ML estimates for materials that may not exist (not simulated directly):

When tetragonal CuAlSe2(101)/orthorhombic TlAgTe(100) is calculated with ML-r²SCAN+rVV10 with HSE06 band edges, the valence band offset ΔE_v (positive if lower in TlAgTe) is -0.8 eV.
We ran ML-r2SCAN meta-GGA on HfSb on amorphous ZrO2 with 4.5 O/nm² between them (remark: a learned potential made the glass; this method failed a lab check) and found that its effective work function is 3.7 eV.
When a neutral Ir vacancy in Hf2Ta2Ir (space group I4/mmm) (Ir-rich) is calculated with ML-r2SCAN meta-GGA, the formation enthalpy is 3.0 eV.
We ran ML-r²SCAN+rVV10 on the (210) surface plane of MgIn2SnN4 (space group #82) and found that its surface formation energy is 2.0 J/m².
We ran an ML model of a dielectric-dependent hybrid with spin–orbit coupling on SrZrO3/Ba0.5Pb0.5Sn0.5Ti0.5O3, coherently strained to (001)-oriented Ba0.5Pb0.5Sn0.5Ti0.5O3 (remark: this method failed a lab check) and found that its valence band offset ΔE_v (positive if lower in Ba0.5Pb0.5Sn0.5Ti0.5O3) is -0.7 eV.
We ran ML-r2SCAN meta-GGA on Sc3Mn2Ga6 (space group #62) and found that its shear elastic modulus is 58 GPa.
When LaScxY1−xO3 (x = 0.5)/Ba0.5Sr0.5Hf0.25Ti0.75O3, coherently strained to (001)-oriented PbZr0.5Hf0.5O3 is calculated with an ML model of a dielectric-dependent hybrid with spin–orbit coupling (remark: this method failed a lab check), the conduction band offset ΔE_c (positive if lower in LaSc0.5Y0.5O3) is -2.9 eV.
When InTi4S8 (space group #216) is calculated with ML-r2SCAN meta-GGA, the incompressibility is 66 GPa.
We ran ML-r²SCAN+rVV10 on Re(10-10)/1L TiS3 and found that its unrelaxed separation energy per unit area is 5.1 J/m².
When In0.375Al0.625As0.25Sb0.75/InxAl1−xAs (x = 0.5), coherently strained to (110)-oriented MgSe is calculated with ML-HSE06 with spin–orbit coupling (remark: this method failed a lab check), the valence band offset ΔE_v (positive if lower in In0.5Al0.5As) is 0.9 eV.
When amorphous Mo93Ta7 oxide is calculated with ML-r²SCAN with HSE06's shift (remark: a learned potential made the glass; this method failed a lab check), the estimated optical gap E_opt from Tauc extrapolation is 3.9 eV.
When PdCoO2(01−12) (delafossite type) with a Zr(0001) overlayer is calculated with ML-r²SCAN+rVV10 (remark: this method failed a lab check), the reversible work per unit area to separate the interface into two free surfaces is 4.8 J/m².